Estimates from a network trained on simulations for known or invented materials (not first-principles results)

Compound	Symmetry	Case	Method	Remark	Result
barium platinum sulfide Ba3PtS2	Immm, #71	Ba-on-S antisite defect	ML-DFT-HSE06	further charges may be stable	E(+/0) - E_VBM 2.32 eV
Mg4NbZn4Ga8Ag6	P321, #150	-	ML-DFT-r2SCAN	-	estimated band gap 0.00 eV
Ti2Ga3/AlN(10-10) interface	-	-	ML-DFT-r2SCAN	-	interfacial energy per unit area (γ_int) 2.04 J m⁻²
Np2Al3V3O12	R-3	-	ML-DFT-r2SCAN	-	estimated band gap 0.48 eV
GaBO3	R-3c, #167	neutral Ga monovacancy, Ga-rich	ML-DFT-r2SCAN	-	energy of formation 11.13 eV
Ag2Se2S6	P21/c	(010) surface, from the bulk band edges	ML-DFT-HSE06	-	IP 5.72 eV
glassy Hf0.78Ti0.14Al0.08Ox	-	-	ML-DFT-r2SCAN	a learned potential made the glass	static dielectric constant 19.5
manganese iron chloride MnFe2Cl8	C2/m, #12	-	ML-r2SCAN+U+rVV10	-	shear elastic modulus 7.7 GPa
ReB2/diamond(100) interface	-	-	ML-r2SCAN with HSE06 band edges	this method failed a lab check	n-type SBH 4.24 eV
bismuth iron oxide BiFe2O5	P21/m, #11	-	ML-r2SCAN+rVV10	-	ΔHf -1.47 eV/atom
Re(0001)/WO3(001) interface	-	-	ML-r2SCAN+rVV10	this method failed a lab check	ideal work of separation 1.21 J m⁻²
amorphous Ta0.9Al0.1O1.75P0.44/Si	-	-	ML-r2SCAN with hybrid band edges	a learned potential made the glass; this method failed a lab check	conduction-band edge of the insulator above that of the semiconductor 0.69 eV
TlDyP2Se6	P21, #4	-	ML-r2SCAN and r2SCAN+rVV10	-	low-frequency dielectric constant 12.7
Zr in Ti at 500 K	-	-	ML-DFT-r2SCAN	-	free energy change per solute atom on segregation from the bulk to grain boundaries -0.17 eV
Li(110)/LaScO3(100) interface	-	-	ML-r2SCAN+rVV10	this method failed a lab check	ideal work of separation 1.22 J m⁻²
strontium cadmium copper oxide Sr3CdCu2O6	I-43d, #220	-	ML-DFT-r2SCAN	-	B0 112 GPa